Surrogate-model predictions

Task: estimate the estimated HSE06 hybrid DFT result for the complex formed by Ag on the Ge site and an interstitial Fe atom in rutile germanium dioxide in P42/mnm.
Answer: binding energy (positive if they attract) (Ag_Ge(-2) + Fe_i(+2) → Ag_Ge–Fe_i(0)) 3.08 eV

Q: What does surrogate HSE06 hybrid DFT give for the complex formed by S on the O site and Si on the O site in monoclinic zirconia?
A: The binding energy (positive if they attract) (S_O(0) + Si_O(+2) → S_O–Si_O(+2)) is 1.42 eV.